| crystal | space group | method | negative ratio of transverse to axial strain |
|---|---|---|---|
| intermetallic BaNi | Cmcm | ML-DFT (r2SCAN) | 0.30 |
| intermetallic Pt2CuGa | I4/mmm | ML-DFT (r2SCAN) | 0.35 |
| AgAlTeS | I212121 | ML-DFT (r2SCAN) | 0.36 |
| MgSc6S4 (magnesium scandium sulfide) | Cmcm | ML-DFT (r2SCAN) | 0.27 |
| BaAgPS4 | I-4 | ML-r²SCAN+rVV10 | 0.35 |
| La6PTe5 | C2/m | ML-r²SCAN+rVV10 | 0.29 |
| Sr3KPtPd6 | R-3c | ML-DFT (r2SCAN) | 0.32 |
| TlZnBe3F9 (thallium zinc beryllium fluoride) | Pmm2 | ML-DFT (r2SCAN) | 0.31 |
| Mg6Tl2Zn | P-3m1 | ML-DFT (r2SCAN) | 0.34 |
| SrCu6S8 | R-3 | ML-DFT (r2SCAN) | 0.36 |
| Sm2GeS | I41/amd | ML-DFT (r2SCAN) | 0.23 |
| GePa2S5 | P21/c | ML-DFT (r2SCAN) | 0.28 |
| ZnH4C4O6 | C2/c | ML-DFT (r2SCAN) | 0.29 |
| Au4Pd3As (gold palladium arsenide) | R-3m | ML-DFT (r2SCAN) | 0.44 |
| Ba2HfSe4 | Pbam | ML-DFT (r2SCAN) | 0.30 |
| ReCO4N3H6 | P-1 | ML-r²SCAN+rVV10 | 0.28 |
| Mg3WO5 | P21 | ML-DFT (r2SCAN) | 0.27 |
| La3Y9Ti2Ge4Se28 | P3 | ML-DFT (r2SCAN) | 0.29 |
| Sr5Bi2OSe | P4/mmm | ML-r²SCAN+rVV10 | 0.23 |
| Rb7NbO6 (rubidium niobium oxide) | R3 | ML-DFT (r2SCAN) | 0.33 |
| V2PtS6 | C2/m | ML-r²SCAN+rVV10 | 0.26 |
| intermetallic PdCu7 | Fm-3m | ML-DFT (r2SCAN) | 0.34 |
| Y6MgTi6O22 (yttrium magnesium titanium oxide) | Cmc21 | ML-DFT (r2SCAN) | 0.30 |
| intermetallic CeSn2 | P6/mmm | ML-DFT (r2SCAN) | 0.27 |